README: all listed values are machine-learned estimates of what the stated method would give and should not be cited as calculations or measurements. Some random noise has been added.

ML-HSE06 | Sr on Zr's site next to interstitial vanadium in ZrSiO4 (I41/amd) | pair binding energy (isolated defects minus complex) for neutral pair from neutral constituents | 7.0 eV
We consider the manganese–hafnium complex (Mn_i–Hf_i) in tetragonal strontium titanate (I4/mcm, #140), for which the ML-HSE06 pair binding energy (> 0 is attractive) for neutral pair from neutral constituents is about 1.0 eV.
The ML-HSE06 data give the binding energy (positive if they attract) (between neutral defects) for the zirconium–nickel complex (Zr_i–Ni_In) in zinc-blende InP (F-43m, no. 216) as 1.8 eV.
At the ML-HSE06 level, the binding energy (positive if they attract) (between neutral defects) for Nb on Al's site next to interstitial S in rhombohedral LaAlO3 (R-3c) is 4.4 eV.
In the ML-HSE06 description of the (Ag_i–N_As) defect complex in cubic gallium(III) arsenide, the E_b (> 0 is attractive) for neutral pair from neutral constituents is about 0.7 eV.
The entry for Co on Al's site next to interstitial Ru in α-Al2O3 (R-3c) records the ML-HSE06 binding energy for neutral pair from neutral constituents (energy cost of separating the pair) as 1.7 eV.
Next is interstitial Cu next to interstitial Na in α-Al2O3 (R-3c), where ML-HSE06 puts the binding energy (positive if they attract) (between neutral defects) at 0.6 eV.
Method: ML-HSE06; property: Eb (energy released on pairing) for neutral defects; structure: a complex of interstitial W and Na at the In position in bixbyite In2O3; value: 6.2 eV.
Question: For Cr on Si's site next to interstitial Fe in ZrSiO4 (I41/amd), what is the E_b (> 0 is attractive) for neutral defects in ML-HSE06? Answer: 4.30 eV.
For the Pd_Ti–Wᵢ pair in rutile (titanium(IV) oxide), the ML-HSE06 E_bind (neutral defects, positive = bound) is 4.34 eV.
